Estimates, from a fitted model

# ML-estimated Debye temperature [K]; ML-estimated energy of formation [eV per atom]; ML-estimated volume per atom [Å³/atom]; ML-estimated total thermal conductivity [W/(m K)]
ZrTaAl | 305 -0.35 18.86 14
CrAs0.38Sb0.62 | 341 -0.14 18.11 8
hexagonal Mo3TiS6 (No. 182) | 432 -1.06 16.71 3.9
NaAl2NdF10 | 440 -3.93 12.13 2.1
Nd2Mo3H2Se2O17 | 308 -2.05 13.43 1.6
Sr3ZrMo4O15 | 363 -2.70 14.16 2.3